ML-r²SCAN gives Mn3MgBa2N4 [No. 187] an E(lowest non-FM order) − E(FM) of -265 meV per magnetic atom.